Surrogate-model predictions

According to surrogate r2SCAN, chromium migration by the vacancy mechanism in SiC in F-43m (3C, on C's site, paired with a vacancy of C, charge +3) has a migration barrier of 6.28 eV.